Formula & Symmetry & System & Functional & Remark & Result \\
\hline
amorphous Si28N24Ni21H27 at 2.798 g/cm³ & - & - & ML-r2SCAN & a learned potential made the glass & zero-frequency dielectric constant 11 \\
tetragonal ScSb(110) slab & P4/mmm & - & an ML model of the study of adsorption in HSE06 (starting from r2SCAN+rVV10's structures) & - & adsorption energy E$_{ads}$ of CO calculated with the HSE06 hybrid functional -0.9 eV \\
triclinic Na$_{3}$NbSeS$_{3}$ & P1 & - & ML-r2SCAN+rVV10 & - & bulk modulus B 25 GPa \\
cubic Ba$_{3}$Zn$_{5}$In$_{2}$S$_{11}$(100) slab & F$\bar{4}$3m & from the bulk band edges & ML-r2SCAN & - & ionization potential (IP) 5.0 eV \\
NiAl(110) on Ga2O3(0001) (corundum structure) & - & - & ML-r2SCAN+rVV10 with HSE06 band edges & - & n-SBH 0.9 eV \\
hexagonal MgCN$_{2}$ & P6$_{3}$/mmc & Ag substituting for Mg (Ag$_{Mg}$) & ML-HSE06 & further charges may be stable & (0/−) defect level above the top of the valence band 1.5 eV \\
monoclinic KRbNdGaBr$_{8}$ & Pc & - & ML-r2SCAN+U+rVV10 & - & hole mass 6 m0 \\
tetragonal GaAlTeO$_{6}$ & P4$_{2}$nm & - & ML-r2SCAN & - & hole mass 1.5 m0 \\
tetragonal K$_{2}$Li$_{2}$Zn$_{3}$S$_{5}$ & I$\bar{4}$ & - & ML-r2SCAN & - & ε$_{s}$ 9 \\
Al host with Cl solute at T = 500 K & - & - & ML-r2SCAN & - & grain boundary segregation free energy -1.4 eV \\
film of Ni$_{3}$N (0001) on Sb$_{2}$S$_{3}$ (101), coincidence cell 2 & - & - & ML-r2SCAN+rVV10 & this method failed a lab check & ideal work of separation (W$_{sep}$) 2.2 J m⁻² \\
monoclinic MgNi$_{3}$Ge$_{6}$Bi$_{2}$ & C2/m & - & ML-r2SCAN & - & formation energy from the elements 0.0 eV per atom \\